Output of a DFT surrogate for materials that may not exist (not first-principles results)

compound, symmetry, case, method, result
Hf3SbTe, "P2_1/m, #11", (001) facet, ML-DFT (r2SCAN), ΔE_H* (r2SCAN) -0.79 eV
rubidium tin telluride (Rb2SnTe3), "P2_1/c, #14", temperature: 300, ML-r2SCAN+rVV10, "isotopically pure average lattice thermal conductivity at 300 K (r2SCAN, BTE) 0.268 W/m·K"